A fitted model's guesses for known or invented materials (not simulated directly).

compound	space group	case	method	remark	result
BiIrO3	Cc, monoclinic	-	ML-DFT-r2SCAN	-	shear modulus 54 GPa
amorphous SiO2/HfO2 with a mixed-oxide dipole layer (50% Nb, 50% Th)	-	-	ML-DFT-r2SCAN	a learned potential made the glass; this method failed a lab check; the HfO2 is largely crystalline	threshold shift -0.220 V
SrLaP2Rh2	C2, monoclinic	-	ML-DFT-r2SCAN	-	bulk modulus 99 GPa
amorphous SiO2/HfO2 with a mixed-oxide dipole layer (75% Ti, 25% Sn)	-	-	ML-DFT-r2SCAN	a learned potential made the glass; this method failed a lab check; the HfO2 is largely crystalline	threshold shift -0.130 V
KMnO2	C2/m	-	ML-r2SCAN+U	-	formation energy -1.96 eV/atom
O3IrAg2	Cmmm, orthorhombic	-	ML-DFT-r2SCAN	-	plasma frequency 1.88 eV
SrMn4O5	P-1, triclinic	-	ML-r2SCAN+U	-	shear modulus 53 GPa
a-In0.48Sb0.34Se0.18	-	-	ML-r2SCAN+rVV10	a learned potential made the glass	formation energy -0.19 eV/atom
La4MgS2	Cmcm, orthorhombic	-	ML-DFT-r2SCAN	-	estimated band gap 0.00 eV
SbF3 (antimony trifluoride)	Pnma, orthorhombic	-	ML-r2SCAN+rVV10	without LO-TO splitting	highest zone-center phonon 595 cm-1
K3CoF6 (potassium hexafluorocobaltate(III))	R-3m, rhombohedral	-	ML-DFT-r2SCAN	-	formation energy -2.75 eV/atom
Hf2V2Ga2C3	P4/mbm, tetragonal	(2 2 1)-oriented surface	ML-DFT-r2SCAN	-	work function 3.93 eV